Within ML-r2SCAN with HSE06's shift, amorphous Ge50Te33S17 (remark: a learned potential made the glass; this method failed a lab check) is found to have a predicted Tauc optical gap of 0.4 eV.
S vacancy in Li4Zn3Sn2SeS6 (P3m1) (in the growth that favours it most) was studied in ML-r2SCAN with HSE06 band edges (remark: further charges may be stable), where its ΔH$_f$ (E$_F$ = E$_{VBM}$ + E$_g$/2) equals 2.0 eV.
monolayer GaS on AuIn2(111) was studied in ML-r2SCAN+rVV10 with HSE06 band edges (remark: this method failed a lab check), where its n-type barrier height equals 0.6 eV.
Mg4Ge4Ir3Ru (I212121) was studied in ML-r²SCAN, where its shear modulus G equals 58 GPa.